Estimates for ideal, clean interfaces

With estimated r²SCAN+rVV10, we obtain for the bcc molybdenum(111)/orthorhombic Y3TaO7(110) interface (remark: this method failed a lab check: work of separation) a work of separation of 1.94 J/m².
With estimated r²SCAN+rVV10, we obtain for I4/mmm Ba2ZnN2(101) on F-43m AlAs(111)B a work of separation of 1.9 J/m².
With estimated r²SCAN+rVV10, we obtain for I4/mmm SrGa4(103) on P4/mmm FePt(001) a work of separation of 3.47 J/m².
Calculations on Pm-3m TiRe(110) on Pnma Sr3SiO(001) with estimated r²SCAN+rVV10 (remark: this method failed a lab check: work of separation) yield a work of separation of 1.59 J/m².
With estimated r²SCAN+rVV10, we obtain for the cubic iron(111)/trigonal silver subfluoride (10-10) interface a work of separation of 2.23 J/m².
Calculations on Cmcm HfSi2(010) on Pnma FeB(210) with estimated r²SCAN+rVV10 yield a work of separation of 3.66 J/m².
With estimated r²SCAN+rVV10, we obtain for the trigonal tin disulfide (0001)/orthorhombic germanium selenide (100) interface a work of separation of 0.32 J/m².
Calculations on the cubic Cu3Au(100)/tetragonal calcium peroxide (001) interface with estimated r²SCAN+rVV10 (remark: this method failed a lab check: work of separation) yield a work of separation of 3.5 J/m².
Calculations on Pd(001) on Si3N4(0001) (α-silicon nitride structure) with estimated r²SCAN+rVV10 (remark: this method failed its lab check) yield a work of separation of 2.14 J/m².
With estimated r²SCAN+rVV10, we obtain for the CsCl-type HoHg(100)/rhombohedral cadmium cyanamide (01-12) interface (remark: this method failed a lab check: work of separation) a work of separation of 2.25 J/m².
With estimated r²SCAN+rVV10, we obtain for the orthorhombic BaPd(010)/tetragonal Ca4As2O(101) interface (remark: this method failed a lab check: work of separation) a work of separation of 0.83 J/m².
Calculations on the fluorite-type nickel disilicide (110)/L12 NbIr3(100) interface with estimated r²SCAN+rVV10 yield a work of separation of 4.56 J/m².